| crystal | method | remark | shift in threshold voltage [V] |
|---|---|---|---|
| amorphous SiO2/HfO2 with a mixed-oxide dipole layer (75% Tl, 25% Cs) | ML-DFT (r2SCAN) | a learned potential made the glass; this method failed a lab check; the HfO2 is largely crystalline | -1.462 |
| amorphous SiO2/HfO2 with a mixed-oxide dipole layer (75% Ta, 25% Sr) | ML-DFT (r2SCAN) | a learned potential made the glass; this method failed a lab check; the HfO2 is largely crystalline | -0.440 |
| amorphous SiO2/HfO2 with a mixed-oxide dipole layer (75% Ra, 25% Sr) | ML-DFT (r2SCAN) | a learned potential made the glass; this method failed a lab check; the HfO2 is largely crystalline | -1.187 |
| amorphous SiO2/HfO2 with a mixed-oxide dipole layer (50% V, 50% W) | ML-DFT (r2SCAN) | a learned potential made the glass; this method failed a lab check; the HfO2 is largely crystalline | -0.216 |
| amorphous SiO2/HfO2 with a mixed-oxide dipole layer (75% Ag, 25% Be) | ML-DFT (r2SCAN) | a learned potential made the glass; this method failed a lab check; the HfO2 is largely crystalline | -0.816 |
| amorphous SiO2/HfO2 with a mixed-oxide dipole layer (75% Dy, 25% Sm) | ML-DFT (r2SCAN) | a learned potential made the glass; this method failed a lab check; the HfO2 is largely crystalline | -0.415 |
| a-SiO2/a-HfO2 (oxide layer: 50% Nb + 50% Zr, 3.6×10¹⁴ cations/cm²) | ML-DFT (r2SCAN) | a learned potential made the glass; this method failed a lab check; the HfO2 is largely crystalline | -0.114 |
| amorphous SiO2–HfO2 dielectric stack whose yttrium oxide interlayer contains 3.6×10¹⁴ cations per square centimetre | ML-DFT (r2SCAN) | a learned potential made the glass; this method failed a lab check; the HfO2 is largely crystalline | -0.389 |
| amorphous SiO2/HfO2 with an oxide layer of 75% Sn and 25% Al | ML-DFT (r2SCAN) | a learned potential made the glass; this method failed a lab check; the HfO2 is largely crystalline | 0.023 |
| amorphous SiO2/HfO2 with an oxide layer of 75% In and 25% B | ML-DFT (r2SCAN) | a learned potential made the glass; this method failed a lab check; the HfO2 is largely crystalline | -0.133 |
| amorphous SiO2/HfO2 with a mixed-oxide dipole layer (75% P, 25% Ra) | ML-DFT (r2SCAN) | a learned potential made the glass; this method failed a lab check; the HfO2 is largely crystalline | -0.755 |
| amorphous SiO2/HfO2 with a mixed-oxide dipole layer (75% Mo, 25% Po) | ML-DFT (r2SCAN) | a learned potential made the glass; this method failed a lab check; the HfO2 is largely crystalline | -0.629 |
| amorphous SiO2/HfO2 with a mixed-oxide dipole layer (75% Nb, 25% Ti) | ML-DFT (r2SCAN) | a learned potential made the glass; this method failed a lab check; the HfO2 is largely crystalline | -0.198 |
| amorphous SiO2/HfO2 with a mixed-oxide dipole layer (50% Gd, 50% Ho) | ML-DFT (r2SCAN) | a learned potential made the glass; this method failed a lab check; the HfO2 is largely crystalline | -0.389 |
| amorphous SiO2/HfO2 with an oxide layer of Tl, at 10.9×10¹⁴ cations/cm² | ML-DFT (r2SCAN) | a learned potential made the glass; this method failed a lab check; the HfO2 is largely crystalline | -1.157 |
| amorphous SiO2/HfO2 with a mixed-oxide dipole layer (75% Nd, 25% Pm) | ML-DFT (r2SCAN) | a learned potential made the glass; this method failed a lab check; the HfO2 is largely crystalline | -0.575 |
| amorphous SiO2/HfO2 with a mixed-oxide dipole layer (75% V, 25% Ce) | ML-DFT (r2SCAN) | a learned potential made the glass; this method failed a lab check; the HfO2 is largely crystalline | -0.356 |
| amorphous SiO2/HfO2 with a mixed-oxide dipole layer (75% Nb, 25% Ga) | ML-DFT (r2SCAN) | a learned potential made the glass; this method failed a lab check; the HfO2 is largely crystalline | -0.093 |
| amorphous SiO2/HfO2 with an oxide layer of 50% In and 50% Nb | ML-DFT (r2SCAN) | a learned potential made the glass; this method failed a lab check; the HfO2 is largely crystalline | -0.139 |
| a-SiO2/a-HfO2 (Mo oxide layer) | ML-DFT (r2SCAN) | a learned potential made the glass; this method failed a lab check; the HfO2 is largely crystalline | -0.245 |
| amorphous SiO2/HfO2 with a mixed-oxide dipole layer (75% Al, 25% C) | ML-DFT (r2SCAN) | a learned potential made the glass; this method failed a lab check; the HfO2 is largely crystalline | 0.085 |
| amorphous SiO2–HfO2 dielectric stack whose boron oxide interlayer contains 10.9×10¹⁴ cations per square centimetre | ML-DFT (r2SCAN) | a learned potential made the glass; this method failed a lab check; the HfO2 is largely crystalline | -0.140 |
| amorphous SiO2/HfO2 with a mixed-oxide dipole layer (75% Rb, 25% Ge) | ML-DFT (r2SCAN) | a learned potential made the glass; this method failed a lab check; the HfO2 is largely crystalline | -1.631 |
| a-SiO2/a-HfO2 (oxide layer: 50% Eu + 50% Ho, 10.9×10¹⁴ cations/cm²) | ML-DFT (r2SCAN) | a learned potential made the glass; this method failed a lab check; the HfO2 is largely crystalline | -0.395 |
| amorphous SiO2/HfO2 with an oxide layer of 50% Al and 50% Pa | ML-DFT (r2SCAN) | a learned potential made the glass; this method failed a lab check; the HfO2 is largely crystalline | -0.006 |
| amorphous SiO2/HfO2 with a mixed-oxide dipole layer (50% Sr, 50% Nb) | ML-DFT (r2SCAN) | a learned potential made the glass; this method failed a lab check; the HfO2 is largely crystalline | -0.661 |
| amorphous SiO2/HfO2 with a mixed-oxide dipole layer (75% V, 25% Dy) | ML-DFT (r2SCAN) | a learned potential made the glass; this method failed a lab check; the HfO2 is largely crystalline | -0.215 |
| amorphous SiO2/HfO2 with an oxide layer of 50% Ga and 50% Nb | ML-DFT (r2SCAN) | a learned potential made the glass; this method failed a lab check; the HfO2 is largely crystalline | 0.001 |
| amorphous SiO2/HfO2 with a mixed-oxide dipole layer (75% Sc, 25% Y) | ML-DFT (r2SCAN) | a learned potential made the glass; this method failed a lab check; the HfO2 is largely crystalline | -0.188 |
| amorphous SiO2/HfO2 with a mixed-oxide dipole layer (75% Ti, 25% Po) | ML-DFT (r2SCAN) | a learned potential made the glass; this method failed a lab check; the HfO2 is largely crystalline | -0.568 |
| amorphous SiO2/HfO2 with a mixed-oxide dipole layer (75% Y, 25% Dy) | ML-DFT (r2SCAN) | a learned potential made the glass; this method failed a lab check; the HfO2 is largely crystalline | -0.390 |
| amorphous SiO2/HfO2 with a mixed-oxide dipole layer (50% Li, 50% Ta) | ML-DFT (r2SCAN) | a learned potential made the glass; this method failed a lab check; the HfO2 is largely crystalline | -0.634 |